compound & symmetry & functional & average sound velocity [km s⁻¹] \\
\hline
monoclinic Gd2SeCl4 & No. 15 & ML-r2SCAN meta-GGA & 2.28 \\
cubic Mn3Pd & No. 221 & ML-r2SCAN meta-GGA & 3.19 \\
orthorhombic CdScGaS4 & No. 62 & ML-r2SCAN meta-GGA & 3.06 \\
orthorhombic ScMgAu2In4 & No. 38 & ML-r2SCAN meta-GGA & 1.96 \\
orthorhombic ZnNb2Ga & No. 63 & ML-r2SCAN meta-GGA & 3.24 \\
trigonal MgGa2Si2 & No. 164 & ML-r2SCAN meta-GGA & 2.65 \\
rhombohedral La3V7Au2 & No. 166 & ML-r2SCAN meta-GGA & 2.04 \\
monoclinic Ca2Mn3O8 & No. 12 & ML-r²SCAN+U & 4.45 \\
monoclinic Sr4Ga2Si7Ge7 & No. 12 & ML-r2SCAN meta-GGA & 3.40 \\
monoclinic CsTiF3 & No. 12 & ML-r²SCAN+U+rVV10 & 2.13 \\
SrMgOS & P4/nmm & ML-r2SCAN meta-GGA & 3.55 \\
K2C3O3N3H & Cmcm & ML-r²SCAN+U & 2.82 \\
tetragonal BaIn2PdZn & No. 123 & ML-r2SCAN meta-GGA & 2.16 \\
orthorhombic ZnSrMnTe3 & No. 62 & ML-r²SCAN+rVV10 & 2.03 \\
orthorhombic Mg2CrPd5 & No. 55 & ML-r2SCAN meta-GGA & 2.63 \\
Mg15Sn & P-6m2 & ML-r2SCAN meta-GGA & 3.32 \\